Rough figures, taken from calculations and perturbed at random

* Si2N2O (space group Cmc21), C on N's site next to N on O's site: approximate hybrid DFT (HSE06) (0/-) defect level above the top of the valence band 2.63 eV